Compound & Method & Remark & Estimated band gap E$_{g}$ excluding band-tail states [eV] \\
\hline
Te-Ge-S-Si glass (8 at.% Ge, 5 at.% S and 4 at.% Si, balance Te) & ML-HSE06 & a learned potential made the glass & 1.29 \\